Surrogate-model predictions

According to ML-estimated HSE06, a nearest-neighbor pair of interstitial F and a S_O substitution in bixbyite In2O3 (remark: shallow levels aren't counted) has a transition level above valence band (+3/+1) of 1.04 eV.

At the ML-HSE06 level, the K_i defect directly beside a single Te atom replacing As in zinc-blende GaAs (F-43m) (remark: shallow levels aren't counted) shows a +2/0 level, VBM-referenced of 1.29 eV.

At the surrogate HSE06 level, a single N atom replacing O as a nearest neighbour of Ge occupying one In site in InGaZnO4 (P2/m) (an ordered alloy) (remark: shallow levels aren't counted) shows a ε(+6/+5) above the valence band maximum of 0.1 eV.

According to estimated HSE06, the F_Si-Ge_Si complex in diamond cubic Si (remark: shallow levels aren't counted) has a transition level above valence band (0/-1) of 0.97 eV.

At the surrogate HSE06 level, substitutional Cl on the O sublattice next to O replacing a N atom in Si2N2O (Cmc21) (remark: shallow levels aren't counted) shows a E(+2/0) − E_VBM of 3.35 eV.

According to ML-estimated HSE06, Ag on Ga's site next to Cl on N's site in wurtzite GaN (remark: shallow levels aren't counted) has a thermodynamic charge transition level (+1/0) from the valence band of 0.71 eV.

According to ML-HSE06, an extra Fe atom between lattice sites adjacent to P at a site normally held by O in β-Ga2O3 (C2/m) (remark: shallow levels aren't counted) has a transition level above valence band (+2/+1) of 1.91 eV.

At the estimated HSE06 level, a nearest-neighbor pair of germanium on the aluminum site and a boron atom occupying an aluminum site in corundum (Al2O3) (remark: shallow levels aren't counted) shows a transition level above valence band (+1/-1) of 5.45 eV.

At the surrogate HSE06 level, a nearest-neighbor pair of a vacancy on the tin site and a Te_O substitution in α-SnO (P4/nmm) (remark: shallow levels aren't counted) shows a location of ε(-1/-2) above the valence band edge of 0.53 eV.

At the ML-estimated HSE06 level, a complex of iron substituting for silicon and niobium at a silicon site in beta-Si3N4 (P63/m) (remark: shallow levels aren't counted) shows a transition level above valence band (-1/-2) of 4.28 eV.

According to estimated HSE06, Sb on Ge's site next to interstitial Cu in germanium (remark: shallow levels aren't counted) has a +2/0 charge-state transition energy above the VBM of 0.64 eV.

According to ML-predicted HSE06, Si on N's site next to Sn on Al's site in wurtzite AlN (remark: shallow levels aren't counted) has a +4/+2 level, VBM-referenced of 0.66 eV.

According to ML-HSE06, a complex of substitutional Ga on the Sb sublattice and a F interstitial in GaSb-I (remark: shallow levels aren't counted) has a location of ε(+1/0) above the valence band edge of 0.02 eV.

According to estimated HSE06, a hydrogen interstitial beside gallium on the germanium site in SiGe, ordered as zinc blende (the real alloy is random) (remark: shallow levels aren't counted) has an energy of the 0/-2 transition above the valence band top of 1.04 eV.

According to ML-predicted HSE06, the La_C-S_C pair in 4H-SiC (remark: shallow levels aren't counted) has a +2/+1 level, VBM-referenced of 1.34 eV.

At the ML-estimated HSE06 level, Zn substituting for Sn paired with the Te_O substitutional defect at nearest-neighbour distance in rutile SnO2 (P42/mnm) (remark: shallow levels aren't counted) shows a +6/+5 level, VBM-referenced of 0.27 eV.

According to ML-estimated HSE06, Li on the Si site beside substitutional Ag on the Si sublattice in quartz (SiO2) (P3221) (remark: shallow levels aren't counted) has a location of ε(-5/-6) above the valence band edge of 5.47 eV.

At the ML-estimated HSE06 level, a complex of a vacant Al site and a V_La vacancy in rhombohedral LaAlO3 (R-3c) (remark: shallow levels aren't counted) shows a 0/-1 charge-state transition energy above the VBM of 0.68 eV.

At the surrogate HSE06 level, one Ga atom in place of a host Mo atom in the first coordination shell of the W_Mo substitutional defect in molybdenite (MoS2) (P63/mmc) (remark: shallow levels aren't counted) shows a location of ε(0/-1) above the valence band edge of 0.18 eV.

According to estimated HSE06, the Nb_La-Sr_La pair in hexagonal La2O3 (remark: shallow levels aren't counted) has a +1/0 ionization level above the VBM of 3.77 eV.

According to ML-HSE06, the La_Ti-W_Ti complex in rutile TiO2 (P42/mnm) (remark: shallow levels aren't counted) has a ε(+3/+2) above the valence band maximum of 0.28 eV.

According to estimated HSE06, Mg on B's site next to Re on B's site in cubic BN (remark: shallow levels aren't counted) has a position of the 0/-1 level above the VBM of 4.48 eV.

At the ML-predicted HSE06 level, substitutional Sb on the Ge sublattice beside a P_Ge substitution in argutite (GeO2) (remark: shallow levels aren't counted) shows a transition level above valence band (+2/0) of 3.18 eV.

According to surrogate HSE06, the Mg_Hf substitutional defect adjacent to the W-on-Zr substitution in HfZrO4 (Pc) (an ordered alloy) (remark: shallow levels aren't counted) has a +2/0 thermodynamic level (from VBM) of 0.79 eV.

At the ML-predicted HSE06 level, the In_C-Cr_i pair in cubic diamond (C) (remark: shallow levels aren't counted) shows a 0/-1 thermodynamic level (from VBM) of 4.78 eV.

According to surrogate HSE06, a complex of selenium replacing an oxygen atom and titanium in place of one zirconium atom in monoclinic ZrO2 (P21/c) (remark: shallow levels aren't counted) has a +4/+2 ionization level above the VBM of 0.99 eV.

According to ML-HSE06, Mo on In's site next to Zr on In's site in zinc-blende InP (F-43m) (remark: shallow levels aren't counted) has a ε(+3/+2) − E_V of 0.15 eV.

According to surrogate HSE06, the Te_Zn substitutional defect paired with substitutional N on the Te site at nearest-neighbour distance in zinc-blende ZnTe (remark: shallow levels aren't counted) has a ε(-1/-2) above the valence band maximum of 1.96 eV.

According to ML-estimated DFT-HSE06, a complex of vanadium at an interstitial site and Sn incorporated on the Hf sublattice in monoclinic hafnium dioxide (remark: shallow levels aren't counted) has a transition level above valence band (+3/+2) of 2.49 eV.

At the estimated HSE06 level, interstitial F next to interstitial Fe in bixbyite Y2O3 (remark: shallow levels aren't counted) shows an energy of the +2/+1 transition above the valence band top of 1.62 eV.

According to ML-HSE06, Sr occupying one Si site and a single P atom replacing Si on neighbouring sites in HfSiO4 (I41/amd) (remark: shallow levels aren't counted) has a ε(+3/+2) above the valence band maximum of 0.24 eV.

At the surrogate HSE06 level, Sn on the Zn sublattice and one Sn atom in place of a host Zn atom side by side in zinc-blende ZnSe (remark: shallow levels aren't counted) shows a thermodynamic +4/+2 level above the valence band of 0.79 eV.